Formula	Space group	System	Functional	Remark	Result
Ni<sub>7</sub>Mg<sub>2</sub>	No. 12	(100) surface plane	ML-DFT-r2SCAN	-	surface energy per unit area 1.94 J/m²
VC (110) with a Cu (111) overlayer	-	-	ML-r²SCAN+rVV10	this method failed a lab check	ideal work of separation (W<sub>sep</sub>) 3.65 J/m²